Surrogate-model predictions

| Crystal | System | Functional | Result |
|---|---|---|---|
| 4H-SiC | As at a site normally held by C as a nearest neighbour of B occupying one C site | ML-estimated HSE06 | E_B (neutral) 3.07 eV |
| diamond cubic Si | substitutional P on the Si sublattice next to a Na interstitial | surrogate HSE06 | Fermi-level-dependent binding energy at mid-gap -0.54 eV |